## Sr2NI(10-14) grown on CuAlSe2(110)
ML-r2SCAN+rVV10 with HSE06 band edges results
valence band lineup (Sr2NI measured from CuAlSe2): 0.2 eV

## Cmcm Sr3Sn2O7(100) on R-3m Ba3As2O8(0001)
ML-r2SCAN+rVV10 with HSE06 band edges results
valence band lineup (Sr3Sn2O7 measured from Ba3As2O8): 1.1 eV

## Ca3GeO(110) grown on La2SiO5(010)
ML-r2SCAN+rVV10 with HSE06 band edges results
valence band lineup (Ca3GeO measured from La2SiO5): 5.0 eV

## CaF2(111) grown on monoclinic HfO2(10-1)
ML-r2SCAN+rVV10 with HSE06 band edges results
valence band lineup (CaF2 measured from HfO2): -2.9 eV